Estimates, from a fitted model

For each compound: ML-estimated formation energy [eV/at.]; ML-estimated bulk modulus B [GPa]; ML-estimated Debye temperature [K]; ML-estimated average volume per atom [Å³/atom]; ML-estimated modulus of elasticity [GPa]
BiCa, -0.88, 36, 170, 32.3, 49.0
MoS3, -0.64, 35, 277, 19.76, 57
CuMgSe2, -0.78, 59, 233, 21.9, 45.5
PdBr, -0.36, 32, 158, 22.7, 30.9
SnAg₈Te₆, -0.17, 42, 142, 26.1, 32.9
Sm₄CsBrO₆, -3.41, 76, 288, 19.06, 95
ZrB, -0.84, 170, 601, 13.51, 322
Mg2S, -1.06, 53, 438, 19.91, 69
tricobalt nitride (Co₃N), 0.03, 210, 429, 9.86, 207
FeBrO, -1.25, 33, 234, 18.41, 47.4
lithium gadolinium fluoride (LiGdF₄), -4.03, 78, 364, 12.32, 86
Bi₂Mg₃F₁₂, -3.08, 55, 346, 13.12, 79
TmO, -3.13, 150, 352, 13.49, 220
ReAsH₄O₄, -1.00, 19, 239, 11.68, 27.8
Nb5Mo4, -0.12, 210, 358, 16.73, 205
CdCsI3, -1.18, 14, 106, 42.2, 17.3
Sr2ON3, -1.25, 71, 353, 15.03, 92
CuRe, 0.11, 230, 358, 13.44, 272
Eu₅Ge₃, -0.81, 39, 202, 29.5, 59
Ru₂O₇, -0.64, 12, 197, 15.66, 23.5
ClO3, -0.12, 10, 206, 15.25, 16.2
KH₂BrO₃, -0.77, 19, 237, 14.74, 25.7
In₂CsP₅O₁₆, -2.42, 46, 404, 14.17, 82
Ca3MnS4, -2.10, 64, 379, 22.3, 89
MoI₆, -0.17, 11, 106, 38.2, 16.7
OsHo, -0.30, 140, 237, 19.59, 142
Ge0.68Sn0.32, 0.02, 65, 289, 26.1, 85
Mg₂Rh₀.₉₉Ba₀.₀₁, -0.39, 74, 345, 17.36, 101
HoP5S14, -0.54, 16, 216, 25.1, 24.3
ZrAl₁.₄₄Zn₁.₅₆, -0.52, 100, 456, 16.85, 186
NaClO₂F₂, -1.02, 18, 257, 14.66, 23.4
Tl₂Lu, -0.33, 60, 146, 25.1, 58